Estimates from a network trained on simulations.

Crystal; Space group; Functional; Remark; Result
Nd3Sc4Te4P3Se14; P-1; ML-DFT-r2SCAN; -; electron effective mass m* 0.94 m_0
interface of In0.0625Al0.9375As0.5625P0.4375 with In0.3125Ga0.6875As0.4375P0.5625, (001) orientation, at the in-plane lattice constant of In0.375Al0.625As; -; ML-HSE06 + SOC; this method failed a lab check; conduction-band edge of In0.3125Ga0.6875As0.4375P0.5625 above that of In0.0625Al0.9375As0.5625P0.4375 -0.08 eV